Estimates, from a fitted model

For each compound: ML-estimated fusion temperature [K]; ML-estimated coefficient of linear thermal expansion [10⁻⁶/K]; ML-estimated highest Raman-active frequency [cm⁻¹]; ML-estimated total thermal conductivity [W/(cm K)]
potassium sodium copper iodide KNa₂CuI₅ | 599 35.9 180 0.00439
Ba-Sn-Pb compound Ba₂Sn₀.₁Pb₀.₉ | 1205 21.4 112 0.0054
zinc magnesium aluminum nitride Zn₂.₆₇₅₄Mg₀.₀₅₄₆Al₀.₁₈N₂ | 1593 11.2 681 0.061
Lu26Co8In9 | 1265 11.9 202 0.0348
In1.9Ga0.1O3 | 2013 8.7 664 0.079
Ba₄BeSe₄S | 1700 15.6 443 0.0116
InSeCl₇ | 440 31.8 386 0.0081
sodium terbium hydride NaTbH₄ (Fm-3m) | 1008 23.5 1305 0.0337
Rh-Pt-Cd compound RhPtCd | 1490 11.4 207 0.336
C₂O₃ | 343 28.4 2215 0.0447
Fe-Pt-Sn compound FePtSn | 1324 10.3 198 0.187
rubidium strontium bromide RbSrBr₃ | 966 34.6 165 0.0082
Au-Pb compound AuPb | 723 18.0 129 0.452
TiAg2S3 | 1057 13.4 401 0.00377
MnPd3O4 | 1542 6.4 626 0.100
europium silicide EuSi | 1597 14.4 297 0.0469
sodium cerium oxide Na₈CeO₆ | 1287 22.2 476 0.0356
Ru₂I₇Cl | 608 26.3 293 0.0087
Nb₂Tl₃AsSe₁₁ | 895 19.4 338 0.0058
cesium iridium iodide Cs₂IrI₆ | 813 39.6 181 0.0059
potassium gadolinium bromide K₃GdBr₆ | 949 31.8 190 0.0084
vanadium indium arsenide V₃In₉As₁₆ | 1055 10.6 304 0.0223
rubidium terbium chloride Rb₃TbCl₆ | 1073 31.5 264 0.0086
BrCl | 219 50.4 414 0.0124